Machine-learning estimates, not calculations

| formula | theory | remark | separation work [J m⁻²] |
|---|---|---|---|
| Cr3C2 (001) on a CaS (100) substrate | ML-r2SCAN+rVV10 | this method failed a lab check: work of separation | 1.48 |
| RhTe (10-10) on a SrPd5 (10-10) substrate | ML-r2SCAN+rVV10 | - | 2.12 |